{"formula": "non-crystalline 47SnO2·34ZnO·19GeO2", "xc": "ML-r2SCAN+rVV10", "remark": "a learned potential made the glass", "mass density ρm [g/cm3]": 5.93}
{"formula": "CuAu(101) on LaAlO3(10−14) (rhombohedral perovskite structure)", "xc": "ML-r2SCAN+rVV10 with HSE06 band edges", "n-type SBH [eV]": 1.84}
{"formula": "Im-3m Cr(110) on P-3m1 MgBr2(0001)", "xc": "ML-r2SCAN+rVV10 with HSE06 band edges", "remark": "this method failed a lab check", "n-type SBH [eV]": 1.01}
{"formula": "LaAl0.75Lu0.25O3/PbHfO3 on KTaO3(001)", "xc": "an ML model of a dielectric-dependent hybrid+SOC", "remark": "this method failed a lab check", "barrier height for electrons going from LaAl0.75Lu0.25O3 to PbHfO3 [eV]": -2.42}
{"formula": "PbReO4", "sg": "P21/c, no. 14", "xc": "ML-DFT-HSE06", "electronic part of the relative permittivity (εel)": 6.09}
{"formula": "Sc2TeSe2", "sg": "R3m, no. 160", "case": "antisite tellurium on the scandium sublattice (TeSc), in the growth regime where the defect forms most readily", "xc": "ML-r2SCAN+rVV10 with HSE06 band edges", "remark": "further charges may be stable", "formation energy (EF = Eg/2) [eV]": 1.82}
{"formula": "BaSrPd4Ge2", "sg": "P-6m2", "xc": "ML-DFT-r2SCAN", "plasma frequency [eV]": 5.52}
{"formula": "Rh in Cu at 550 K", "xc": "ML-DFT-r2SCAN", "ΔG_seg at grain boundaries [eV]": -0.13}
{"formula": "β-Ga0.75Al1.25O3/β-In0.5Al1.5O3, coherently strained to (−201)-oriented β-Al1.5Ga0.5O3", "xc": "an ML model of a dielectric-dependent hybrid+SOC", "remark": "this method failed a lab check", "barrier height for electrons going from β-Al1.25Ga0.75O3 to β-Al1.5In0.5O3 [eV]": -0.24}
{"formula": "HfS2 monolayer contacted by TaC(100)", "xc": "ML-r2SCAN+rVV10 with HSE06 band edges", "remark": "this method failed a lab check", "n-type SBH [eV]": 0.25}
{"formula": "NaCu3S2", "sg": "I-42d, no. 122", "case": "V_Na migration, ion charge: 3, path: the easiest", "xc": "ML-r2SCAN+rVV10 on a learned potential's paths", "migration energy barrier [eV]": 0.35}
{"formula": "NiAuS2", "sg": "P63/mmc, no. 194", "xc": "ML-DFT-r2SCAN", "remark": "without LO-TO splitting", "ω_max(Γ) [cm^-1]": 425}